Surrogate-model predictions

1. film of rhombohedral Ca₂PI(0001) on orthorhombic MgB₄(100): ML-r2SCAN+rVV10 work per unit area to separate the interface into two free surfaces 0.34 J/m2
2. film of B1 TbTe(100) on L12 TmIn₃(110): ML-r2SCAN+rVV10 work per unit area to separate the interface into two free surfaces 1.1 J/m2
3. film of hexagonal GaN(101̄0) on hexagonal K₃Bi(0001): ML-r2SCAN+rVV10 work per unit area to separate the interface into two free surfaces 1.17 J/m2
4. film of fluorite-type PtIn₂(111) on body-centered cubic W(100): ML-r2SCAN+rVV10 work per unit area to separate the interface into two free surfaces 3.04 J/m2
5. film of tetragonal CuGaSe₂(110) on cubic Rb₃AuO(110): ML-r2SCAN+rVV10 work per unit area to separate the interface into two free surfaces 0.42 J/m2
6. MoSi₂(101) (molybdenum disilicide structure) with an In(101) overlayer: ML-r2SCAN+rVV10 (remark: this method has passed no lab check, and failed one on pairs that react) reversible work per unit area to separate the interface into two free surfaces 1.7 J/m2
7. P6/mmm YSi2(11-20) on Pmc21 InGaN2(010) [wurtzite (10-10)]: ML-r2SCAN+rVV10 (remark: this method failed a lab check: work of separation) work per unit area to separate the interface into two free surfaces 1.96 J/m2
8. film of α-Tl(101̄0) on tetragonal YB₄(001): ML-r2SCAN+rVV10 work per unit area to separate the interface into two free surfaces 1.5 J/m2